| compound | space group | case | method | remark | result |
|---|---|---|---|---|---|
| K2SiF6 (111) [Fm-3m] on top of TiO2 (112) [I41/amd] | - | - | ML-r²SCAN+rVV10 | this method failed a lab check | work of interfacial separation 0.21 J/m2 |
| monoclinic Y2OS2 | #14 | F incorporated on the S sublattice | ML-r²SCAN with HSE06 band edges | further charges may be stable | (0/+1) donor level above the valence band 3.49 eV |
| BaGeF6 | Fm-3m | - | ML-DFT-HSE06 | - | ε∞ 1.86 |
| orthorhombic C22H14Br2N2 | #30 | (0 1 0) surface plane, from the bulk band edges | ML-DFT-r2SCAN | - | valence band maximum below the vacuum level 5.46 eV |